Estimates from a network trained on simulations for real and hypothetical materials (not simulated directly)

We ran ML-r2SCAN+U on SrMgF6 (F-43m) and found that its modulus of rigidity is 11.5 GPa.
We ran ML-PBEsol on LaAl₃Ge (I4mm) and found that its modulus of rigidity is 25.1 GPa.
We ran ML-r2SCAN+rVV10 on Tl₂InGaH₄Se₈ (Cm) and found that its modulus of rigidity is 7.9 GPa.
We ran ML-r2SCAN on Nb₂ZnIr₅ (Amm2) and found that its modulus of rigidity is 143 GPa.